Ra2CuRuO6 [#225] was studied in ML-HSE06 hybrid DFT, where its estimated energy band gap equals 0.07 eV. Y2Pd8PtW14 [#189] was studied in ML-r2SCAN meta-GGA, where its estimated energy band gap equals 0.00 eV. glassy Sr0.74Al0.26OxNy (N/(N+O) = 0.48) was studied in ML-r2SCAN meta-GGA (remark: a learned potential made the glass), where its static relative permittivity equals 15.0. glassy As29Ru19S52 was studied in an ML model of a learned potential, where its density equals 3.70 g cm⁻³. Within ML-r²SCAN, quasi-harmonic to first order, VB2 [#194] is found to have a r2SCAN-calculated average linear thermal expansivity at T = 300 K of 5.5 ppm/K. SrSc2O4 [#14] was studied in ML-r2SCAN meta-GGA, where its ε∞ (r2SCAN) equals 4.06. amorphous Nb67Te33 oxide was studied in ML-r²SCAN+rVV10 (remark: a learned potential made the glass), where its energy of formation equals -2.32 eV atom⁻¹. Within ML-HSE06 hybrid DFT, Cs2TlSn2Br7 [#139] is found to have an estimated energy band gap of 1.38 eV. Within ML-r²SCAN+rVV10, BaAu2GeSe3S [#19] (at 300 K) is found to have a phonon thermal conductivity of the isotopically pure crystal of 0.73 W/(m K). KLa3Mn4O12 [Im-3m] was studied in ML-HSE06 hybrid DFT, where its estimated energy band gap equals 0.00 eV. Within ML-r²SCAN+rVV10 with HSE06 band edges, cubic RbAu(110) on orthorhombic InI(010) is found to have an Ev(RbAu) - Ev(InI) of 0.53 eV. Ca4MgCuSn8Pd6 [Pm] was studied in ML-r2SCAN meta-GGA, where its estimated energy band gap equals 0.00 eV. Within ML-r2SCAN meta-GGA, MgIBrO6 [Fmm2] is found to have a hole effective mass of 4.3 m0. Within ML-r²SCAN+D3, amorphous As37Ge32Se19Te12 (remark: a learned potential made the glass) is found to have an estimated electronic gap not counting tail states of 1.21 eV. Within ML-r²SCAN+rVV10 with HSE06 band edges, Cl_{S} in KNdS2 [#166] (remark: further charges may be stable; 4f levels left out) is found to have a donor level (+/0) above Ev of 3.05 eV. The (010) surface of Zn3NiMo8O13 [#2] (from the bulk band edges) was studied in ML-HSE06 hybrid DFT, where its ionization potential equals 4.52 eV.